| formula | space group | functional | result |
|---|---|---|---|
| hexagonal Zn8Hg4Te7SeI8 | P6_3/mmc, #194 | ML-r²SCAN+rVV10 | hole effective mass 1.04 m₀ |
| Sr3Rh2O9 | R-3c | ML-r2SCAN | hole effective mass 4.1 m₀ |
| monoclinic KV4O8 | C2/m, #12 | ML-r²SCAN+U | hole effective mass 2.62 m₀ |
| orthorhombic SnGe2O5 | Cmmm, #65 | ML-r²SCAN+rVV10, without spin-orbit coupling, averaged at 300 K, over all directions | avg. mh* 1.03 m₀ |
| monoclinic TlLaO3 | P2_1/m, #11 | ML-r2SCAN | hole effective mass 2.83 m₀ |
| rhombohedral RbInAg2Cl6 | R3, #146 | ML-r²SCAN+rVV10 | hole effective mass 2.72 m₀ |
| triclinic ScAlIn2C3S12 | P-1, #2 | ML-r²SCAN+rVV10 | hole effective mass 2.70 m₀ |
| KAgHfS3 | P21/m | ML-r2SCAN | hole effective mass 1.02 m₀ |
| monoclinic HoCd2(PO4)2·4H2O | Pc, #7 | ML-r2SCAN | hole effective mass 11.8 m₀ |
| Mg3WN4 | Pmc21 | ML-r²SCAN+rVV10 | hole effective mass 2.25 m₀ |
| monoclinic Na3PtF7 | Cm, #8 | ML-r²SCAN+U | hole effective mass 11.6 m₀ |
| tetragonal MgBiSbTe | P4_12_12, #92 | ML-r²SCAN+rVV10, averaged at 300 K, over all directions | avg. mh* 0.57 m₀ |
| K2ZrF6 | C2/c | ML-r2SCAN | hole effective mass 14.8 m₀ |
| Mn3Al2Ge3O12 | Ia-3d | ML-r²SCAN+U | hole effective mass 10.2 m₀ |
| orthorhombic CaMgZnIn2Br2Cl6 | C222, #21 | ML-r²SCAN+rVV10 | hole effective mass 1.42 m₀ |
| monoclinic Na7MgInBr10 | C2/c, #15 | ML-r²SCAN+rVV10 | hole effective mass 2.31 m₀ |
| In2SnS4 | C2/m | ML-r²SCAN+rVV10 | hole effective mass 0.39 m₀ |
| triclinic Tl2Cu2I3Cl | P-1, #2 | ML-r²SCAN+rVV10 | hole effective mass 3.18 m₀ |
| tetragonal Rb2PtI4Cl2 | I4/mmm, #139 | ML-r²SCAN+rVV10 | hole effective mass 0.88 m₀ |
| Na2LaAtO6 | Cmmm | ML-r2SCAN | hole effective mass 3.7 m₀ |
| Fe2Cu4PNO12 | P1 | ML-r²SCAN+U | hole effective mass 9.9 m₀ |
| orthorhombic LiCuBrClO3 | Pmna, #53 | ML-r2SCAN | hole effective mass 3.9 m₀ |
| triclinic La6H16F2P4O2 | P1, #1 | ML-r²SCAN+rVV10 | hole effective mass 1.13 m₀ |
| trigonal AcBi3TeI3Cl7 | P3m1, #156 | ML-r²SCAN+rVV10 | hole effective mass 2.88 m₀ |
| trigonal YTiTaO6 | P-3, #147 | ML-r2SCAN | hole effective mass 3.17 m₀ |
| orthorhombic RbIO2F2 | Pca2_1, #29 | ML-r2SCAN | hole effective mass 5.1 m₀ |
| monoclinic C4H8AgN3S | P2_1/m, #11 | ML-r²SCAN+rVV10 | hole effective mass 3.4 m₀ |
| LiGaGe2Se6 | Cc | ML-r2SCAN | hole effective mass 1.72 m₀ |
| Ag2TeS3 | P21/c | ML-r²SCAN+rVV10 | hole effective mass 1.36 m₀ |
| NaLiSi4Bi2S12 | C2/c | ML-r2SCAN | hole effective mass 2.33 m₀ |
| monoclinic Rb6Au2Cl7F3 | C2/m, #12 | ML-r²SCAN+rVV10 | hole effective mass 7.2 m₀ |
| orthorhombic K2AuBi | Cmcm, #63 | ML-r²SCAN+rVV10 | hole effective mass 1.62 m₀ |